Surrogate-model predictions

a film of Cu2ZnSnS4 (100) (I-4) on Sr2ZnN2 (001) (I4/mmm) was studied in estimated r2SCAN+rVV10, where its ideal work of separation equals 0.7 J/m^2.
Within estimated r2SCAN+rVV10, a film of LiZnN (100) (F-43m) on BaHI (001) (P4/nmm) is found to have an ideal work of separation of 0.3 J/m^2.
a film of Te2O5 (100) (P2_1) on Ag2BaGeS4 (110) (I-42m) was studied in estimated r2SCAN+rVV10, where its ideal work of separation equals 1 J/m^2.
a film of PtGe2 (010) (Pnnm) on ZrTe2 (0001) (P-3m1) was studied in estimated r2SCAN+rVV10, where its ideal work of separation equals 0.5 J/m^2.
Within estimated r2SCAN+rVV10, a film of LaRu2 (111) (Fd-3m) on Cr (111) (Im-3m) is found to have an ideal work of separation of 3.4 J/m^2.
Within estimated r2SCAN+rVV10, a film of YAlO3 (100) (Pnma) on SrSb2O6 (10-11) (P-31m) is found to have an ideal work of separation of 1.5 J/m^2.
I-42d AgGaTe2(101) on Pm-3m RbAu(110) was studied in estimated r2SCAN+rVV10, where its ideal work of separation equals 0.5 J/m^2.
a film of Nb3Te (111) (Pm-3n) on CdCl2 (0001) (R-3m) was studied in estimated r2SCAN+rVV10 (remark: this method failed a lab check: work of separation), where its ideal work of separation equals 0.7 J/m^2.
Within estimated r2SCAN+rVV10, a film of NbB2 (0001) (P6/mmm) on NbTe4 (111) (P4/mcc) is found to have an ideal work of separation of 2.9 J/m^2.
Within estimated r2SCAN+rVV10, a film of Co2MnGa (110) (Fm-3m) on InGaO3 (0001) (P6_3/mmc) (remark: this method failed a lab check: work of separation) is found to have an ideal work of separation of 1.9 J/m^2.
Zr (0001) on a Ca-terminated CaTiO3 (010) substrate was studied in estimated r2SCAN+rVV10 (remark: this method failed a lab check: a work of adhesion's change between two substrates), where its ideal work of separation equals 1.7 J/m^2.
Within estimated r2SCAN+rVV10, a film of CoSi (111) (P2_13) on WSi2 (001) (I4/mmm) is found to have an ideal work of separation of 4.4 J/m^2.